Surrogate-model predictions

film of Pd(111) on Na2O(111) by estimated r2SCAN+rVV10 (remark: this method failed a lab check: a work of adhesion's change between two substrates) -> work of separation W_sep 0.75 J/m2
film of Ru(0001) [P63/mmc] on Zn2PN3(100) [Cmc21] by estimated r2SCAN+rVV10 (remark: this method failed a lab check: work of separation) -> work of separation W_sep 1.88 J/m2
film of CoSi2(110) [Fm-3m] on Ge2ON2(100) [Cmc21] by estimated r2SCAN+rVV10 (remark: this method failed a lab check: work of separation) -> work of separation W_sep 3.01 J/m2
film of YAg(110) [Pm-3m] on LuRh2(111) [Fd-3m] by estimated r2SCAN+rVV10 -> work of separation W_sep 3.62 J/m2